Ga (space group Im-3m), dilute Cr solute; ML-r²SCAN; E$_{sol}$ relative to the pure solute element: 0.01 eV
a-Ni-Co-B-C (13 at.% Co, 11 at.% B and 9 at.% C, balance Ni); ML-r²SCAN (remark: a learned potential made the glass; the modulus is about 15% above a fully relaxed glass's); E-modulus: 133 GPa